{"formula": "Ba2FeNaAl2F14", "sg": "C2/c", "xc": "ML-r2SCAN+U shifted to the HSE06 gap", "ideal solar cell efficiency for a 0.5 μm thick absorber with direct absorption only [%]": 0}
{"formula": "Ba3(BO3)(VO4)", "sg": "P63mc", "xc": "ML-r2SCAN shifted to the HSE06 gap", "ideal solar cell efficiency for a 0.5 μm thick absorber with direct absorption only [%]": 0}
{"formula": "Sr3H3Se2I3O", "sg": "P2/m", "xc": "ML-r2SCAN shifted to the HSE06 gap+SOC", "ideal solar cell efficiency for a 0.5 μm thick absorber with direct absorption only [%]": 0}
{"formula": "TlMn2KS4", "sg": "I-42m", "xc": "ML-r2SCAN shifted to the HSE06 gap", "ideal solar cell efficiency for a 0.5 μm thick absorber with direct absorption only [%]": 14}
{"formula": "Yb(SiH4)2", "sg": "Pmmm", "xc": "ML-r2SCAN shifted to the HSE06 gap", "ideal solar cell efficiency for a 0.5 μm thick absorber with direct absorption only [%]": 14}
{"formula": "MnCo3V2O8(OH)2", "sg": "R-3m", "xc": "ML-r2SCAN+U shifted to the HSE06 gap", "ideal solar cell efficiency for a 0.5 μm thick absorber with direct absorption only [%]": 3}
{"formula": "LiDyP4", "sg": "Fmm2", "xc": "ML-r2SCAN shifted to the HSE06 gap", "ideal solar cell efficiency for a 0.5 μm thick absorber with direct absorption only [%]": 15}
{"formula": "CrRhF6", "sg": "P-31c", "xc": "ML-r2SCAN shifted to the HSE06 gap", "ideal solar cell efficiency for a 0.5 μm thick absorber with direct absorption only [%]": 0}
{"formula": "Sr3Ga2P4", "sg": "Pnnm", "xc": "ML-r2SCAN shifted to the HSE06 gap", "ideal solar cell efficiency for a 0.5 μm thick absorber with direct absorption only [%]": 24}
{"formula": "AmCl3", "sg": "C2/m", "xc": "ML-r2SCAN+rVV10 shifted to the HSE06 gap", "ideal solar cell efficiency for a 0.5 μm thick absorber with direct absorption only [%]": 6}
{"formula": "C4H3BrN2O", "sg": "P21/c", "xc": "ML-r2SCAN+rVV10 shifted to the HSE06 gap", "ideal solar cell efficiency for a 0.5 μm thick absorber with direct absorption only [%]": 1}
{"formula": "C16H14SrO8", "sg": "C2/c", "xc": "ML-r2SCAN+rVV10 shifted to the HSE06 gap", "ideal solar cell efficiency for a 0.5 μm thick absorber with direct absorption only [%]": 0}
{"formula": "Li6YSc3Sb3Se14", "sg": "Cm", "xc": "ML-r2SCAN shifted to the HSE06 gap", "ideal solar cell efficiency for a 0.5 μm thick absorber with direct absorption only [%]": 18}
{"formula": "RaCa7W8O32", "sg": "C2", "xc": "ML-r2SCAN shifted to the HSE06 gap", "ideal solar cell efficiency for a 0.5 μm thick absorber with direct absorption only [%]": 0}
{"formula": "Mo2O4(Nb2O7)", "sg": "Pnma", "xc": "ML-r2SCAN shifted to the HSE06 gap", "ideal solar cell efficiency for a 0.5 μm thick absorber with direct absorption only [%]": 1}
{"formula": "Ba4BiAsSi", "sg": "Cmcm", "xc": "ML-r2SCAN shifted to the HSE06 gap+SOC", "ideal solar cell efficiency for a 0.5 μm thick absorber with direct absorption only [%]": 11}
{"formula": "CsSrICl2", "sg": "P2/m", "xc": "ML-r2SCAN+rVV10 shifted to the HSE06 gap", "ideal solar cell efficiency for a 0.5 μm thick absorber with direct absorption only [%]": 0}
{"formula": "C14H6Dy2K2O18", "sg": "P-1", "xc": "ML-r2SCAN+rVV10 shifted to the HSE06 gap", "ideal solar cell efficiency for a 0.5 μm thick absorber with direct absorption only [%]": 0}
{"formula": "Rb4PbTiO6", "sg": "Amm2", "xc": "ML-r2SCAN+U shifted to the HSE06 gap", "ideal solar cell efficiency for a 0.5 μm thick absorber with direct absorption only [%]": 1}
{"formula": "Sr4Sb2O", "sg": "I4/mmm", "xc": "ML-r2SCAN shifted to the HSE06 gap", "ideal solar cell efficiency for a 0.5 μm thick absorber with direct absorption only [%]": 24}
{"formula": "Lu3Ho2O10", "sg": "C2/m", "xc": "ML-r2SCAN+U shifted to the HSE06 gap", "ideal solar cell efficiency for a 0.5 μm thick absorber with direct absorption only [%]": 11}
{"formula": "SrZnCuO3", "sg": "C2/m", "xc": "ML-r2SCAN shifted to the HSE06 gap", "ideal solar cell efficiency for a 0.5 μm thick absorber with direct absorption only [%]": 2}
{"formula": "AgSiF6", "sg": "R-3", "xc": "ML-r2SCAN+U shifted to the HSE06 gap", "ideal solar cell efficiency for a 0.5 μm thick absorber with direct absorption only [%]": 6}
{"formula": "Mg14NiMnO16", "sg": "P4/mmm", "xc": "ML-r2SCAN+U+rVV10 shifted to the HSE06 gap", "ideal solar cell efficiency for a 0.5 μm thick absorber with direct absorption only [%]": 0}